These calculated values have been blurred a little, so none is exact

GaN, nearest-neighbor Li_Ga–Be_Ga pair by approximate DFT-HSE06 (remark: the host may rearrange around Be_Ga–Li_Ga(0)) -> pair binding energy for Be_Ga^{×} + Li_Ga^{×} -> (Be_Ga–Li_Ga)^{×} (isolated defects minus complex) 0.92 eV
HfSiO4 (I41/amd), Ti on Hf's site next to Y on Hf's site by approximate DFT-HSE06 -> pair binding energy for Ti_Hf^{×} + Y_Hf′ -> (Ti_Hf–Y_Hf)′ (isolated defects minus complex) 0.1 eV
Si2N2O (Cmc21), vacancy of N next to a vacancy of Si by approximate DFT-HSE06 (remark: v_N–v_Si can rearrange into a lower defect) -> (2+/1+) double donor level above the valence band 0.96 eV
Si, nearest-neighbor Te_Si–In_Si pair by approximate DFT-HSE06 -> pair binding energy for In_Si′ + Te_Si^{••} -> (In_Si–Te_Si)^{•} (isolated defects minus complex) 1.34 eV
tetragonal SrTiO3 (I4/mcm), nearest-neighbor V_O–F_O pair by approximate DFT-HSE06 (remark: sensitive to the host's soft mode; the perfect host can distort, which the reference lacks) -> pair binding energy for neutral pair from neutral constituents (isolated defects minus complex) -0.39 eV
ordered Hf0.5Zr0.5O2 (Pc), nearest-neighbor Si_Hf–N_O pair, ordered alloy by approximate DFT-HSE06 -> pair binding energy for N_O^{••} + Si_Hf^{×} -> (N_O–Si_Hf)^{••} (isolated defects minus complex) 2.21 eV
monoclinic HfO2 (P21/c), Ta on Hf's site next to interstitial N by approximate DFT-HSE06 (remark: Ta_Hf–N_i(-2) can rearrange into a lower defect; Ta_Hf–N_i can rearrange into a lower defect) -> (2−/3−) triple acceptor level above the valence band 4.91 eV
beta-Ga2O3, nearest-neighbor N_O–Cl_O pair by approximate DFT-HSE06 -> pair binding energy for neutral pair from neutral constituents (isolated defects minus complex) 2.41 eV
Al2O3 (R-3c), H migration by the interstitial mechanism, corundum, charge -1 by approximate DFT-r2SCAN -> E_m (3D) 1.26 eV
tungstenite (WS2) (P63/mmc), nearest-neighbor N_S–N_S pair by approximate DFT-HSE06 (remark: N_S–N_S(-1) has its parts in two layers) -> (0/1−) acceptor level below the conduction band 1.33 eV
AlN, nearest-neighbor V_N–V_Al pair by approximate DFT-HSE06 (remark: v_Al can rearrange into a lower defect) -> pair binding energy for V_Al^{×} + V_N^{•} -> (V_Al–V_N)^{•} (isolated defects minus complex) 2.6 eV
fluorite-type CaF2, migration of the O interstitial, 2- charge state by approximate DFT-HSE06 (remark: In r2SCAN a form with the displaced host atom further from the guest, or the host further rearranged, lies up to 0.1 eV below the lowest compact form) -> E_m (3D) 1.76 eV